Machine-learning estimates, not calculations

compound, space group, system, theory, result
wurtzite aluminum nitride, #186, defect pair of a Sn dopant on an Al site and a C dopant on a N site, surrogate DFT-HSE06, binding energy (positive if they attract) (C_N(0) + Sn_Al(+1) → C_N–Sn_Al(+1)) 0.63 eV
monoclinic hafnium oxide, #14, defect pair of a Si dopant on an O site and an Al dopant on a Hf site, surrogate DFT-HSE06, binding energy (positive if they attract) (Fermi level at mid-gap) 3.15 eV
hexagonal germanium dioxide, -, defect pair of an Y dopant on a Ge site and a Cl dopant on an O site, ML-DFT-HSE06, binding energy (positive if they attract) (between neutral defects) 4.76 eV
3C-silicon carbide, #216, defect pair of a N dopant on a C site and a Cl dopant on a C site, surrogate DFT-HSE06, binding energy (positive if they attract) (Fermi level at mid-gap) -1.08 eV